Predictions of a model fitted to DFT for materials that may not exist

GaS3 (space group #11) by ML-r2SCAN and r2SCAN+rVV10 -> ionic contribution to the dielectric constant 2.10
PtCoV4O12 (space group #1) by ML-r2SCAN+U and HSE06 -> ionic contribution to the dielectric constant 4.9
Na3Y4Al7Ag8Se13S9 (space group #15) by ML-r2SCAN and r2SCAN+rVV10 -> ionic contribution to the dielectric constant 5.4
MnTi5(PO4)6 (space group #1) by ML-r2SCAN+U and HSE06 -> ionic contribution to the dielectric constant 7.1
MnSbO4 (space group #109) by ML-PBEsol+U -> ionic contribution to the dielectric constant 7.8
MgZn4Te5 (space group #82) by ML-r2SCAN and r2SCAN+rVV10 -> ionic contribution to the dielectric constant 2.35
double half-Heusler Ti2Ni2InSb by ML-r2SCAN -> ionic contribution to the dielectric constant 7.6
Sc2Cu2O5 (space group #55) by ML-PBEsol+U -> ionic contribution to the dielectric constant 14.6